A fitted model's guesses for known or invented materials (not first-principles results):

Within ML-DFT (r2SCAN), Ir2Ga3Sb (space group P-4m2) is found to have an ε″ (interband, 0.75 eV) of 41.
Within ML-r2SCAN+rVV10 and r2SCAN, Sn2SiSe4 (space group P2_1/c) is found to have a Fröhlich α (electrons) of 1.9.